Surrogate-model predictions

β-Si3N4 (space group P63/m), Hf on Si's site next to Te on N's site
functional: ML-estimated HSE06 hybrid DFT
remark: shallow levels aren't counted
transition level below conduction band (+3/+2): 5.58 eV

diamond (C), Te_C–O_C complex
functional: surrogate HSE06 hybrid DFT
remark: shallow levels aren't counted
transition level below conduction band (+2/+1): 3.87 eV

Ge-I, Ni_i–Cr_i complex
functional: estimated HSE06 hybrid DFT
remark: shallow levels aren't counted
transition level below conduction band (+2/+1): 0.75 eV

baddeleyite-type HfO2, O_i–Cu_i complex
functional: ML-HSE06 hybrid DFT
remark: shallow levels aren't counted
transition level below conduction band (-1/-3): 0.44 eV

β-Ga2O3 (space group C2/m, monoclinic), Va_Ga–Ag_Ga complex
functional: surrogate HSE06 hybrid DFT
remark: shallow levels aren't counted
transition level below conduction band (-4/-5): 1.22 eV

zinc-blende GaAs (space group F-43m), Cl on As's site next to K on Ga's site
functional: estimated HSE06 hybrid DFT
remark: shallow levels aren't counted
transition level below conduction band (+1/0): 1.28 eV

zinc-blende BN, Br_N–As_N complex
functional: surrogate HSE06 hybrid DFT
remark: shallow levels aren't counted
transition level below conduction band (+2/0): 1.22 eV

rutile GeO2 (space group P4_2/mnm, tetragonal), C_i–Ba_Ge complex
functional: surrogate HSE06 hybrid DFT
remark: shallow levels aren't counted
transition level below conduction band (0/-1): 0.57 eV

rutile (TiO2), B_Ti–Al_Ti complex
functional: surrogate HSE06 hybrid DFT
remark: shallow levels aren't counted
transition level below conduction band (0/-2): 2.65 eV

quartz (SiO2) (space group P3_221, trigonal), Sc_Si–S_O complex
functional: ML-predicted HSE06 hybrid DFT
remark: shallow levels aren't counted
transition level below conduction band (+4/+3): 7.67 eV

Si-I, defect pair of the vanadium interstitial and the fluorine interstitial
functional: ML-predicted HSE06 hybrid DFT
remark: shallow levels aren't counted
transition level below conduction band (+1/0): 0.47 eV

rock-salt MgO, Cd_Mg–As_Mg complex
functional: surrogate HSE06 hybrid DFT
remark: shallow levels aren't counted
transition level below conduction band (+2/+1): 4.03 eV